Machine-learning estimates, not calculations

surrogate r²SCAN+rVV10 run on NbAs(103) [I41md] grown on YGe3(001) [Cmcm] finished: work per unit area to separate the interface into two free surfaces = 1.67 J m-2
surrogate r²SCAN+rVV10 run on HfSi2(001) [Cmcm] grown on ErAs(100) [Fm-3m] finished: work per unit area to separate the interface into two free surfaces = 1.4 J m-2